Neural-network predictions for real and hypothetical materials (not simulated directly).

With ML-HSE06, we obtain for Ge2 S3 Sc5 [Pm] an estimated energy band gap of 0.00 eV.
Calculations on Ba1 Mn2 O6 W1 [Amm2] with ML-G0W0 with spin-orbit coupling yield an estimated energy band gap of 2.84 eV.
With ML-HSE06, we obtain for Cd1 Cl6 P1 Rb1 [P$\bar{1}$] an estimated energy band gap of 4.47 eV.
With ML-HSE06, we obtain for Al6 P3 S3 Sn4 Ta12 [P4] an estimated energy band gap of 0.00 eV.
With ML-HSE06, we obtain for Cu1 Ir2 Li1 Sc2 Sn2 [R3m] an estimated energy band gap of 0.00 eV.
With ML-HSE06, we obtain for Cs3 Sc1 Se6 Y2 [P$\bar{1}$] an estimated energy band gap of 2.63 eV.
With ML-HSE06, we obtain for Ti7H4YN4O3 [Cc] an estimated energy band gap of 0.00 eV.
With ML-HSE06, we obtain for Cl3 Dy1 [C2/m] (remark: 4f levels left out) an estimated energy band gap of 5.97 eV.
Calculations on Ra24Cr7WO48 [Cm] with ML-HSE06 yield an estimated energy band gap of 1.57 eV.
Calculations on Si7As3Se4 [C2/m] with ML-HSE06 yield an estimated energy band gap of 1.51 eV.
With ML-GW (G0W0 from r2SCAN), we obtain for SrGa2P2O [P63mc] an estimated energy band gap of 2.80 eV.
With ML-HSE06, we obtain for Ca2 Ge1 O16 Si3 Sr6 [Pbca] an estimated energy band gap of 6.06 eV.
With ML-HSE06, we obtain for Ca1 O4 V2 [Cc] an estimated energy band gap of 2.55 eV.
Calculations on orthorhombic CsAlH$_{4}$ with ML-DD-r2SCANH with spin-orbit coupling yield an estimated energy band gap of 8.43 eV.
Calculations on K2 La5 Li3 Se5 Te5 [P2$_{1}$/c] with ML-HSE06 yield an estimated energy band gap of 1.92 eV.
Calculations on PdPGeIr2BTe3 [P21/c] with ML-G0W0 with spin-orbit coupling yield an estimated energy band gap of 0.70 eV.